# Values estimated by a neural network for possibly hypothetical materials (not calculations)

Calculations on PuNpB8O16 (space group P21) with ML-hybrid DFT (HSE06) yield an ion-clamped dielectric constant of 3.17.
Calculations on stoppaniite (Fe<sub>2</sub>Be<sub>3</sub>Si<sub>6</sub>O<sub>18</sub>) with ML-hybrid DFT (HSE06) yield an ion-clamped dielectric constant of 2.71.
With ML-r2SCAN+U and HSE06, we obtain for monoclinic NiV<sub>2</sub>O<sub>6</sub>·4H<sub>2</sub>O (space group C2/c) an ion-clamped dielectric constant of 3.14.
Calculations on Bi2ZrO5 (space group Pbca) with ML-DFT (r2SCAN) yield a high-frequency dielectric constant ε<sub>∞</sub> (r2SCAN) of 5.75.
Calculations on monoclinic Y<sub>8</sub>O<sub>11</sub> (space group Cc) with ML-DFT (r2SCAN) yield a high-frequency dielectric constant ε<sub>∞</sub> (r2SCAN) of 5.18.
With ML-DFT (r2SCAN), we obtain for C7H10O6 (space group P21) an ion-clamped dielectric constant of 2.40.
With ML-PBE0, we obtain for barium platinate (space group C2/m, #12) an ion-clamped dielectric constant of 4.54.
Calculations on hexagonal TlO<sub>3</sub>H<sub>3</sub> (space group P6<sub>3</sub>/m) with ML-hybrid DFT (HSE06) yield an ion-clamped dielectric constant of 3.40.